Machine-learning estimates, not calculations

In(001) [I4/mmm] deposited on LuS(100) [Fm-3m]; estimated r2SCAN+rVV10; interfacial work of separation 1.11 J m-2
LuRh2(111) [Fd-3m] deposited on Ru(10-10) [P6_3/mmc]; estimated r2SCAN+rVV10; interfacial work of separation 4.52 J m-2
RuAs2(010) [Pnnm] deposited on NdAlO3(10-11) [R-3c]; estimated r2SCAN+rVV10; interfacial work of separation 0.83 J m-2
Fm-3m Cu(110) on Fd-3m Ca2Nb2O7(110); estimated r2SCAN+rVV10 (remark: this method failed a lab check: work of separation); interfacial work of separation 0.95 J m-2
K(100) [Im-3m] deposited on YPt2(110) [Fd-3m]; estimated r2SCAN+rVV10; interfacial work of separation 0.94 J m-2
Ni3N(11-21) [P6_322] deposited on Au(111) [Fm-3m]; estimated r2SCAN+rVV10; interfacial work of separation 2.88 J m-2
MnIr(110) [P4/mmm] deposited on TmIn3(110) [Pm-3m]; estimated r2SCAN+rVV10; interfacial work of separation 3.07 J m-2
Sc5Ge3(10-10) [P6_3/mcm] deposited on BeTe(110) [F-43m]; estimated r2SCAN+rVV10 (remark: this method failed a lab check: work of separation); interfacial work of separation 1.51 J m-2
P63/m Ti3Se4(10-10) on P6/mmm HfB2(10-11); estimated r2SCAN+rVV10; interfacial work of separation 1.79 J m-2
TiIr3(100) [Pm-3m] deposited on BeO(10-10) [P6_3mc]; estimated r2SCAN+rVV10 (remark: this method failed a lab check: work of separation); interfacial work of separation 1.63 J m-2
P21/c MoO2(10-1) on Fm-3m CoSi2(111); estimated r2SCAN+rVV10; interfacial work of separation 1.71 J m-2
BaSe(100) [Fm-3m] deposited on SrHBr(001) [P4/nmm]; estimated r2SCAN+rVV10; interfacial work of separation 0.22 J m-2
Fm-3m Co2FeAl(100) on Fm-3m HgF2(110); estimated r2SCAN+rVV10 (remark: this method failed a lab check: work of separation); interfacial work of separation 3.7 J m-2
Hf(0001) [P6_3/mmc] deposited on Xe(111) [Fm-3m]; estimated r2SCAN+rVV10 (remark: this method failed a lab check: work of separation); interfacial work of separation 0.21 J m-2
MgBe2N2(0001) [P-3m1] deposited on Ba5Nb4O15(0001) [P-3m1]; estimated r2SCAN+rVV10; interfacial work of separation 0.87 J m-2
Pd(111) [Fm-3m] deposited on Pd2Si(10-10) [P-62m]; estimated r2SCAN+rVV10; interfacial work of separation 3.67 J m-2
Pm-3m NbO(100) on P4/nmm ZrS(001); estimated r2SCAN+rVV10; interfacial work of separation 1.63 J m-2
I4/mcm Hf2Si(001) on P63/mmc BaAgP(10-10); estimated r2SCAN+rVV10 (remark: this method failed a lab check: work of separation); interfacial work of separation 1.95 J m-2
PtSe2(0001) [P-3m1] deposited on Nb2AlC(0001) [P6_3/mmc]; estimated r2SCAN+rVV10; interfacial work of separation 2.68 J m-2
RbTmS2(10-14) [R-3m] deposited on Ca2AsI(0001) [R-3m]; estimated r2SCAN+rVV10; interfacial work of separation 0.26 J m-2
BaSiF6(11-20) [R-3m] deposited on NaF(100) [Fm-3m]; estimated r2SCAN+rVV10; interfacial work of separation 0.4 J m-2
SrTl(110) [Pm-3m] deposited on HfH2(101) [I4/mmm]; estimated r2SCAN+rVV10; interfacial work of separation 1.37 J m-2
LaCu2(10-10) [P6/mmm] deposited on Bi2O2Se(103) [I4/mmm]; estimated r2SCAN+rVV10 (remark: this method failed a lab check: work of separation); interfacial work of separation 2.12 J m-2
Ti5Si3(10-11) [P6_3/mcm] deposited on WSi2(101) [I4/mmm]; estimated r2SCAN+rVV10; interfacial work of separation 3.67 J m-2
TaN(10-11) [P-6m2] deposited on NdZn(100) [Pm-3m]; estimated r2SCAN+rVV10; interfacial work of separation 3.16 J m-2
SrMg(110) [Pm-3m] deposited on HfSi(001) [Pnma]; estimated r2SCAN+rVV10; interfacial work of separation 1.72 J m-2
Sc(0001) coating on SiO2(111) (α-cristobalite structure); estimated r2SCAN+rVV10 (remark: this method failed a lab check: a work of adhesion's change between two substrates); interfacial work of separation 2.15 J m-2
CrB(010) [Cmcm] deposited on Ag2ZnSiS4(010) [Pc]; estimated r2SCAN+rVV10 (remark: this method failed a lab check: work of separation); interfacial work of separation 1.9 J m-2
PdCu3(100) [Pm-3m] deposited on Bi2Ti4O11(100) [C2/c]; estimated r2SCAN+rVV10 (remark: this method failed a lab check: work of separation); interfacial work of separation 0.69 J m-2
V8N(110) [P4_2/mnm] deposited on ZnTe(110) [F-43m]; estimated r2SCAN+rVV10 (remark: this method failed a lab check: work of separation); interfacial work of separation 2.11 J m-2
ZrGe2(010) [Cmcm] deposited on YAlO3(100) [Pnma]; estimated r2SCAN+rVV10 (remark: this method failed a lab check: work of separation); interfacial work of separation 1.52 J m-2
InTe(110) [Fm-3m] deposited on Pt(100) [Fm-3m]; estimated r2SCAN+rVV10; interfacial work of separation 2.52 J m-2